Neural-network predictions for known or invented materials (not simulated directly)

Crystal	Method	Remark	Barrier height for holes going from the first layer to the second layer [eV]
In$_{x}$Al$_{1-x}$As (x = 0.75)/In$_{0.125}$Al$_{0.75}$Ga$_{0.125}$As$_{0.5}$Sb$_{0.5}$ interface, strained to Ga$_{0.75}$Al$_{0.25}$As (001)	ML-HSE06 + SOC	this method failed a lab check	-0.25
In0.625Al0.1875Ga0.1875As/In0.5625Al0.4375P on InP(001)	ML-HSE06 + SOC	this method failed a lab check	0.45